A fitted model's guesses for known or invented materials (not simulated directly)

Calculations on chlorine at the selenium position in BiAl2Se4 (P4/nnc) with ML-r²SCAN+rVV10 with HSE06 band edges (remark: further charges may be stable) yield a charge-state transition level (+1/0) referenced to the VBM of 2.19 eV.
Calculations on the SnW2CoB3(130) surface (Cmcm) with ML-r²SCAN yield a surface energy σ of 1.80 J m-2.
Calculations on rhombohedral Ba2BiSbO6 with ML-r²SCANh yield a high-frequency dielectric constant ε∞ of 4.66.
With ML-r²SCAN, we obtain for the Rh2NiSi2(01-12) surface (P-3m1) a surface energy σ of 1.68 J m-2.
With ML-r²SCAN, we obtain for Sm2O2(PbN2) (P-3m1) an effective hole mass of 1.84 mₑ.
Calculations on Sr2PdRhN2 (Pmmm) with ML-r²SCAN yield an enthalpy of formation of -0.66 eV atom⁻¹.
With ML-r²SCAN, we obtain for non-crystalline Al-Y-Si-O (cation ratio Al:Y:Si = 47:28:25) (remark: a learned potential made the glass) an estimated Eg (with band tails) of 4.45 eV.
With ML-r²SCAN+rVV10 with HSE06 band edges, we obtain for cubic HfC(100) on a cation-ordered rock-salt Li3NbO4(100) substrate (remark: this method failed a lab check) an n-type Schottky barrier height of 1.60 eV.
With an ML model of a dielectric-dependent hybrid + SOC, we obtain for PbTiO3/AgSbO3 on KTa0.5Nb0.5O3(001) (remark: this method failed a lab check) a ΔEv (first layer relative to the second layer) of 0.48 eV.
With ML-r²SCAN with HSE06 band edges, we obtain for the Ta2B–Si(100) interface (remark: this method failed a lab check) an n-type Schottky barrier height of 0.37 eV.
With ML-r²SCAN, we obtain for an amorphous SiO2/HfO2 stack with an oxide layer whose cations are 50% gallium and 50% cerium at a combined areal density of 10.9×10¹⁴ cm⁻² (remark: a learned potential made the glass; this method failed a lab check; the HfO2 is largely crystalline) a shift in threshold voltage of -0.281 V.
Calculations on C13H9AlF2P2O (Cc) with ML-r²SCAN+rVV10 yield an enthalpy of formation of -0.37 eV atom⁻¹.
Calculations on Ba2Ca6Ag2B2Se11 (C2/m) with ML-r²SCAN+rVV10 yield a shear modulus μ of 25.3 GPa.
With an ML model of the study of a defect (r²SCAN+rVV10, against HSE06's band edges), we obtain for interstitial H in CsSnSeS2 (P-1) (remark: further charges may be stable) a defect formation energy (DFE) with EF at the center of the band gap, under defect-favoring growth conditions of 1.03 eV.
Calculations on non-crystalline antimony-tellurium-sulfur (21 at.% Sb, 38 at.% Te and 41 at.% S) with ML-r²SCAN+rVV10 (remark: a learned potential made the glass) yield a material density of 4.70 g/cm3.
Calculations on the Y5Si3–GaN(10-10) interface with ML-r²SCAN with HSE06 band edges (remark: this method failed a lab check) yield an n-type Schottky barrier height of 0.85 eV.
Calculations on cubic GaAs(110) on an orthorhombic CrSBr(001) substrate, fit 2 with ML-r²SCAN+rVV10 (remark: this method failed a lab check) yield a work of separation per unit area of 0.19 J m-2.
Calculations on non-crystalline ITZO (Sn:In:Zn = 46:42:12) with ML-r²SCAN+rVV10 (remark: a learned potential made the glass) yield a material density of 6.65 g/cm3.
With ML-r²SCAN+rVV10, we obtain for Ag(100)/monolayer GeS a Wad (unrelaxed) of 0.82 J m-2.
Calculations on the Ge0.53125Si0.46875/Si0.6875Ge0.21875Sn0.09375 heterojunction (substrate: Si0.875Ge0.125(001)) with ML-HSE06 + SOC (remark: this method failed a lab check) yield a ΔEv (first layer relative to the second layer) of -0.02 eV.
With ML-HSE, we obtain for the (112) surface of Mg5Se3S2 (I4/mmm) (from the bulk band edges) a VBM depth below vacuum of 5.70 eV.
Calculations on P2S5 (Fdd2) with ML-r²SCAN and r²SCAN+rVV10 yield a low-frequency dielectric constant of 5.43.
With ML-r²SCAN+D3, we obtain for non-crystalline arsenic-antimony-tellurium-selenium (10 at.% As, 16 at.% Sb, 10 at.% Te and 64 at.% Se) (remark: a learned potential made the glass) an estimated Eg excluding tail states of 1.18 eV.
Calculations on orthorhombic CaBr2(110) covered by tetragonal Cu2WS4(001) with ML-r²SCAN+rVV10 with HSE06 band edges yield a ΔEv (film relative to the substrate) of 1.46 eV.
Calculations on non-crystalline Nb/Si-doped ZnO (10 cation % Nb and 9 cation % Si) with ML-r²SCAN with HSE06's shift (remark: a learned potential made the glass; this method failed a lab check) yield an estimated optical gap E_opt from Tauc extrapolation of 3.16 eV.
With ML-r²SCAN with HSE06's shift, we obtain for non-crystalline Ta-Mg-Ge-Si-O (cation ratio Ta:Mg:Ge:Si = 51:20:19:10) (remark: a learned potential made the glass; this method failed a lab check) an estimated optical gap E_opt from Tauc extrapolation of 4.95 eV.
Calculations on UO3 (P4/nmm) with ML-GW (G0W0 from r²SCAN) yield an estimated electronic band gap of 3.47 eV.
Calculations on the Zn0.5Hg0.5Te/Al0.5625In0.4375Sb heterojunction (substrate: In0.125Al0.875Sb(001)) with ML-HSE06 + SOC (remark: this method failed a lab check) yield a ΔEv (first layer relative to the second layer) of -0.18 eV.
Calculations on rock-salt InTe(100) on a hexagonal Ti2AlC(0001) substrate with ML-r²SCAN+rVV10 (remark: this method failed a lab check) yield a work of separation per unit area of 2.98 J m-2.
Calculations on lithium at the mercury position in Mg2HgTe3 (Cc) with ML-DD-RSH-CAM (remark: further charges may be stable) yield an acceptor ionization energy (0/-1) of 0.25 eV.
Calculations on PtZnAl2 (Cmcm) with ML-r²SCAN yield a plasma frequency ωp of 5.51 eV.
With ML-r²SCAN, we obtain for the Sc2Cr3Si4(001) surface (P2_1/c) a workfunction of 3.83 eV.